# Predictions of a model fitted to DFT for known or invented materials

crystal & symmetry & theory & result \\
\hline
ScYC & Cmcm & ML-r2SCAN+rVV10 & absorptive part of the interband relative permittivity at 1 eV 11.1 \\
Tm$_3$Os & No. 62 & ML-DFT-r2SCAN & smallest intraband plasma frequency 1.81 eV \\